Q: What does ML-r2SCAN give for hexagonal SnNbTa (P-62m)?
A: The sunlight absorbed by an opaque piece is 43.8 %.

Q: What does ML-r2SCAN give for orthorhombic Mn<sub>3</sub>B (Cmcm)?
A: The permittivity at 633 nm (ε2) is 26.1.

Q: What does ML-r2SCAN give for orthorhombic Lu<sub>3</sub>O<sub>4</sub>Cl (Cmcm) (300 K)?
A: The lattice thermal conductivity is 5.1 W/(m K).

Q: What does ML-r2SCAN give for Mn4Cu2AlGe (I4mm)?
A: The size of the spin polarisation at Fermi level is 0.6 %.

Task: estimate the ML-r2SCAN result for triclinic ZnSe<sub>2</sub>O<sub>7</sub> (P-1).
Answer: electronic polarisability 13.2 Å³ per formula unit

Task: estimate the ML-r²SCAN+U+rVV10 result for Fe5Te2I8 (Cm).
Answer: lead of parallel spins over the best other order -73 meV per magnetic atom

Q: What does ML-r²SCAN+rVV10 give for BaIn2O2Se2 (Cccm) (at 300 K)?
A: The frequency below which heat is carried (50%) is 40.3 cm-1.

Task: estimate the ML-r²SCAN+rVV10 result for tetragonal Mn<sub>4</sub>SrAs<sub>2</sub>Te<sub>2</sub> (I4/mmm).
Answer: magnetisation 0.002 T